1. hexagonal CsHfReN₄ (cesium hafnium rhenium nitride) (P6₃): ML-r2SCAN+rVV10 shear modulus 19.2 GPa
2. rhombohedral Ni₂MnCO₆(101̄1) (R3): ML-r2SCAN+U surface energy 1.19 J/m2
3. Bi₀.₆₄Si₀.₃₆O₁.₆₈ glass: ML-r2SCAN with HSE06's shift (remark: a learned potential made the glass; this method failed a lab check) predicted Tauc gap 3.77 eV
4. O in Al at 750 K: ML-DFT (r2SCAN) free energy of segregation to grain boundaries -0.30 eV
5. amorphous Hf80Al12Ta8 oxide: ML-DFT (r2SCAN) (remark: a learned potential made the glass) static dielectric constant 18.2
6. film of Zr₅Te₄(110) on Ba₂ZnN₂(101): ML-r2SCAN+rVV10 (remark: this method failed a lab check) work of separation 0.95 J/m²
7. Nb₅B₆(010) on top of monoclinic HfO₂(101̄): ML-r2SCAN+rVV10 with HSE06 band edges (remark: this method failed a lab check) electron barrier 1.57 eV
8. tetragonal BaSr₂SiO₅ (I4/mcm), interstitial O, defect formation energy minimized over growth conditions: ML-r2SCAN with HSE06 band edges (remark: further charges may be stable) formation energy with Fermi level in mid gap 1.48 eV